{"formula": "Hf0.9Sc0.1O1.95/4H-SiC interface", "xc": "ML-r²SCAN with hybrid band edges", "remark": "a learned potential made the glass; this method failed a lab check", "conduction band lineup (insulator measured from the semiconductor) [eV]": 0.9}
{"formula": "GaB15As9P7", "sg": "P4/m", "xc": "ML-r²SCAN+rVV10", "shear modulus μ [GPa]": 118}